Y2O3 (Pnma), Mg on Y's site, in the growth that favours it most by ML-r2SCAN with HSE06 band edges (remark: further charges may be stable) => midgap formation energy 0.9 eV
diarsenic triselenide (#14), Be replacing As by an ML model of the study of a defect (r2SCAN+rVV10, against HSE06's band edges, with one trapped carrier's self-interaction removed) (remark: further charges may be stable) => energy of formation of the defect with the Fermi energy at the gap centre, in the growth limit that favours it 1.0 eV
bismuth scandium oxide (#161), vacancy on the Bi sublattice, in the growth that favours it most by ML-r2SCAN+rVV10 with HSE06 band edges (remark: further charges may be stable) => midgap formation energy 0.7 eV
bismuth vanadium oxide Bi24V2O41 (#16), Ge replacing vanadium by an ML model of the study of a defect (r2SCAN, against HSE06's band edges) (remark: further charges may be stable) => energy of formation of the defect with the Fermi energy at the gap centre, in the growth limit that favours it 0.2 eV
HgBe4Te5 (I-4), interstitial K by an ML model of the study of a defect (r2SCAN+rVV10, against HSE06's band edges) (remark: further charges may be stable) => energy of formation of the defect with the Fermi energy at the gap centre, in the growth limit that favours it 3.7 eV
magnesium cadmium telluride MgCd3Te4 (#215), Cd self-interstitial, in the growth that favours it most by ML-r2SCAN+rVV10 with HSE06 band edges (remark: further charges may be stable) => midgap formation energy 1.2 eV
ScPtSb (F-43m), Sn on Sb's site, in the growth that favours it most by ML-r2SCAN with HSE06 band edges (remark: further charges may be stable) => midgap formation energy -0.7 eV
BaZn2O3 (Cmc21), Fe on Zn's site by an ML model of the study of a defect (r2SCAN, against HSE06's band edges) (remark: further charges may be stable) => energy of formation of the defect with the Fermi energy at the gap centre, in the growth limit that favours it -0.4 eV
lutetium orthoniobate (#13), W replacing Nb, in the growth that favours it most by ML-r2SCAN with HSE06 band edges (remark: further charges may be stable) => midgap formation energy -1.3 eV
BeSnAsP (#9), Zr replacing Sn by an ML model of the study of a defect (r2SCAN, against HSE06's band edges) (remark: further charges may be stable) => energy of formation of the defect with the Fermi energy at the gap centre, in the growth limit that favours it 2.1 eV
magnesium orthogermanate (#62), Pd replacing Mg by an ML model of the study of a defect (r2SCAN, against HSE06's band edges, with one trapped carrier's self-interaction removed) (remark: further charges may be stable) => energy of formation of the defect with the Fermi energy at the gap centre, in the growth limit that favours it 1.0 eV
SrPaZnSbSe6 (#11), Zn antisite on the Sr site, in the growth that favours it most by ML-r2SCAN+rVV10 with HSE06 band edges (remark: further charges may be stable) => midgap formation energy 1.0 eV
Cu2InBSe4 (#82), Zr replacing In, in the growth that favours it most by ML-r2SCAN with HSE06 band edges (remark: further charges may be stable) => midgap formation energy 1.6 eV
beryllium silicon nitride (#33), Al replacing Be, in the growth that favours it most by ML-r2SCAN with HSE06 band edges (remark: further charges may be stable) => midgap formation energy 0.3 eV
calcium titanium zinc oxide CaTi3Zn5O12 (#2), vacancy on the O sublattice, in the growth that favours it most by ML-r2SCAN with HSE06 band edges (remark: further charges may be stable) => midgap formation energy 0.2 eV
BiInS3 (P21/m), F on S's site, in the growth that favours it most by ML-r2SCAN+rVV10 with HSE06 band edges (remark: further charges may be stable) => midgap formation energy 0.1 eV
Bi(GaCl4)3 (#176), Sn replacing Bi, in the growth that favours it most by ML-r2SCAN with HSE06 band edges (remark: further charges may be stable) => midgap formation energy 0.6 eV
Ge2Sb2Se6 (#14), H in an interstitial position by an ML model of the study of a defect (r2SCAN+rVV10, against HSE06's band edges) (remark: further charges may be stable) => energy of formation of the defect with the Fermi energy at the gap centre, in the growth limit that favours it 1.2 eV
gallium orthoborate (#4), Cl replacing O by an ML model of the study of a defect (r2SCAN, against HSE06's band edges) (remark: further charges may be stable) => energy of formation of the defect with the Fermi energy at the gap centre, in the growth limit that favours it 1.7 eV
CuGa3As2Te2 (#115), Mg replacing Cu, in the growth that favours it most by ML-r2SCAN+rVV10 with HSE06 band edges (remark: further charges may be stable) => midgap formation energy 0.7 eV
TiSnO4 (Cm), F on O's site, in the growth that favours it most by ML-r2SCAN with HSE06 band edges (remark: further charges may be stable) => midgap formation energy -1.0 eV
zinc indium hafnium nitride ZnInHfN3 (#160), vacancy on the Hf sublattice, in the growth that favours it most by ML-r2SCAN with HSE06 band edges (remark: further charges may be stable) => midgap formation energy 5.8 eV
BaCuScTe2Se (#63), Ca replacing Sc, in the growth that favours it most by ML-r2SCAN+rVV10 with HSE06 band edges (remark: further charges may be stable) => midgap formation energy 0.2 eV
Be2Ga9CuSe6S4 (#2), Li in an interstitial position by an ML model of the study of a defect (r2SCAN, against HSE06's band edges) (remark: further charges may be stable) => energy of formation of the defect with the Fermi energy at the gap centre, in the growth limit that favours it 0.8 eV
perovskite lanthanum rhodium oxide, C replacing O, in the growth that favours it most by ML-r2SCAN with HSE06 band edges (remark: further charges may be stable) => midgap formation energy 5.9 eV
Ca3Al3As4I3N4 (P-43m), Al on I's site, in the growth that favours it most by ML-r2SCAN with HSE06 band edges (remark: further charges may be stable) => midgap formation energy 4.1 eV
scandium orthovanadate (#141), Ru replacing vanadium by an ML model of the study of a defect (r2SCAN, against HSE06's band edges) (remark: further charges may be stable) => energy of formation of the defect with the Fermi energy at the gap centre, in the growth limit that favours it 1.6 eV
Na2BiSbO6 (#146), Sb antisite on the Bi site, in the growth that favours it most by ML-r2SCAN with HSE06 band edges (remark: further charges may be stable) => midgap formation energy -0.2 eV
MgMoO4·H2O (P-1), N on O's site, in the growth that favours it most by ML-r2SCAN with HSE06 band edges (remark: further charges may be stable) => midgap formation energy 3.6 eV
In3GaAs4 (P-43m), interstitial Ni, in the growth that favours it most by ML-r2SCAN with HSE06 band edges (remark: further charges may be stable) => midgap formation energy 1.6 eV
stannic selenide (#164), As replacing Se, in the growth that favours it most by ML-r2SCAN+rVV10 with HSE06 band edges (remark: further charges may be stable) => midgap formation energy 1.1 eV
Cu2SiO3 (#36), Si antisite on the Cu site, in the growth that favours it most by ML-r2SCAN with HSE06 band edges (remark: further charges may be stable) => midgap formation energy 5.3 eV